Task: estimate the ML model of a learned potential result for amorphous Y47Si31Sc22 oxynitride with 25% N.
Answer: density (d) 4.25 g/cm^3

Q: What does an ML model of a learned potential give for glassy Si$_{0.88}$Y$_{0.12}$O$_{1.61}$N$_{0.22}$?
A: The density (d) is 2.66 g/cm^3.

Q: What does an ML model of a learned potential give for glassy Te$_{82}$Ga$_{11}$As$_{7}$?
A: The density (d) is 5.58 g/cm^3.

Q: What does an ML model of a learned potential give for glassy Ga$_{2}$O$_{3}$-Al$_{2}$O$_{3}$ (42 mol% Al$_{2}$O$_{3}$, balance Ga$_{2}$O$_{3}$)?
A: The density (d) is 3.78 g/cm^3.

Task: estimate the ML model of a learned potential result for glassy As$_{44}$Ge$_{28}$S$_{28}$.
Answer: density (d) 4.01 g/cm^3

Task: estimate the ML model of a learned potential result for glassy Te$_{63}$Ga$_{27}$Ge$_{6}$Sb$_{4}$.
Answer: density (d) 5.27 g/cm^3

Q: What does an ML model of a learned potential give for glassy Al$_{2}$O$_{3}$-Y$_{2}$O$_{3}$-SiO$_{2}$ (molar ratio 36:24:40)?
A: The density (d) is 3.51 g/cm^3.

Q: What does an ML model of a learned potential give for amorphous Si48La39Al13 oxynitride with 21% N?
A: The density (d) is 4.38 g/cm^3.

Q: What does an ML model of a learned potential give for amorphous Sb9Ge9Te68S14?
A: The density (d) is 5.31 g/cm^3.

Task: estimate the ML model of a learned potential result for amorphous Ge34Sb5Si6Se42Te13.
Answer: density (d) 4.63 g/cm^3

Task: estimate the ML model of a learned potential result for glassy Se$_{67}$Ge$_{19}$As$_{14}$.
Answer: density (d) 3.99 g/cm^3

Q: What does an ML model of a learned potential give for amorphous As78Sc22 oxide?
A: The density (d) is 3.57 g/cm^3.

Q: What does an ML model of a learned potential give for glassy SiO$_{2}$-Y$_{2}$O$_{3}$ (molar ratio 83.7:16.3)?
A: The density (d) is 3.02 g/cm^3.

Q: What does an ML model of a learned potential give for glassy SiO$_{2}$-Ta$_{2}$O$_{5}$-SrO (molar ratio 73.2:22:4.9)?
A: The density (d) is 4.06 g/cm^3.

Q: What does an ML model of a learned potential give for glassy Se$_{45}$As$_{26}$Te$_{17}$Si$_{12}$?
A: The density (d) is 4.12 g/cm^3.

Task: estimate the ML model of a learned potential result for amorphous As20Ge29Si7Te34Se10.
Answer: density (d) 4.87 g/cm^3